# A fitted model's guesses for real and hypothetical materials (not calculations)

ML-DFT (r2SCAN) run on CaTiAs2O6 (space group P3m1), (11-20) surface finished: E_vac − E_VBM = 6.30 eV
ML-DFT (r2SCAN) run on Sr3GeI8 (2-11) surface (space group P-1) finished: E_vac − E_VBM = 6.28 eV
ML-DFT (r2SCAN) run on Zn2Hg2GePbF12 (space group P-1), (01-1) surface finished: E_vac − E_VBM = 7.16 eV
ML-DFT (r2SCAN) run on RbLuBeSe3 (010) surface (space group Cmcm) finished: E_vac − E_VBM = 2.92 eV
ML-DFT (r2SCAN) run on scheelite-type TmVO4 (001) surface (remark: 4f levels left out) finished: E_vac − E_VBM = 7.68 eV
ML-DFT (r2SCAN) run on RbAu2FeS4 (101) surface (space group P21) finished: E_vac − E_VBM = 5.01 eV
ML-DFT (r2SCAN) run on CsMgZn3As2P (space group Pmm2), (110) surface finished: E_vac − E_VBM = 3.64 eV
ML-DFT (r2SCAN) run on ZrSn2O6 (301) surface (space group P42/mnm) finished: E_vac − E_VBM = 7.42 eV
ML-DFT (r2SCAN) run on Cu2ZnSiSe3S (space group Pmn21), (100) surface finished: E_vac − E_VBM = 5.14 eV
ML-DFT (r2SCAN) run on CaIn2TiN4 (01-12) surface (space group R-3m) finished: E_vac − E_VBM = 3.90 eV
ML-r2SCAN+rVV10 run on Cs2RbK6P3 (201) surface (space group P-3m1) finished: E_vac − E_VBM = 1.61 eV
ML-DFT (r2SCAN) run on Y3FeO6 (21-31) surface (space group R-3) finished: E_vac − E_VBM = 4.43 eV
ML-r2SCAN+rVV10 run on Cu2ZnGeSe4 (001) surface (space group I-42m) finished: E_vac − E_VBM = 4.84 eV
ML-r2SCAN+rVV10 run on Ag11Hg6InGe6S24 (100) surface (space group P1) finished: E_vac − E_VBM = 5.73 eV
ML-r2SCAN+rVV10 run on Bi2Sn2S5 (space group C2/c), (201) surface finished: E_vac − E_VBM = 5.12 eV
ML-DFT (r2SCAN) run on Hf3Ta3Al3Tl2Si2O25 (110) surface (space group Pmm2) finished: E_vac − E_VBM = 7.10 eV
ML-r2SCAN+rVV10 run on Na3NbS4 (space group Fdd2), (331) surface finished: E_vac − E_VBM = 5.33 eV
ML-r2SCAN+U run on α-Mn2GeO4 (100) surface finished: E_vac − E_VBM = 4.52 eV
ML-DFT (r2SCAN) run on GaNbO4 (001) surface (space group Pbcn) finished: E_vac − E_VBM = 8.04 eV
ML-r2SCAN+rVV10 run on ZrTa2O7 (120) surface (space group Pnma) finished: E_vac − E_VBM = 7.25 eV
ML-r2SCAN+rVV10 run on CsAl5Sb4Te2 (001) surface (space group I-4m2) finished: E_vac − E_VBM = 1.71 eV
ML-r2SCAN+rVV10 run on CrB6H16 (21-30) surface (space group P31m) finished: E_vac − E_VBM = 5.17 eV
ML-DFT (r2SCAN) run on RbAcW2O8 (space group C2/m), (001) surface finished: E_vac − E_VBM = 5.34 eV
ML-DFT (r2SCAN) run on Sr2GeO3 (001) surface (space group Immm) finished: E_vac − E_VBM = 3.19 eV